Ba3Be2Te5 (space group Cmcm); ML-r2SCAN meta-GGA; cohesive energy 3.89 eV/atom
Tc2Sr2S8O7 (space group P6_3/mmc, No. 194), at T = 300 K; ML-r2SCAN meta-GGA; lattice thermal conductivity (c) 1.13 W/(m K)
EuRb3Sb2O6 (space group P-3m1, No. 164); ML-r2SCAN shifted to the HSE06 gap; refractive index at 589 nm (along c) 1.82
Al2NiO4 (space group I4_1/amd, No. 141); ML-r2SCAN+U; largest spin moment within a sphere 1.70 μB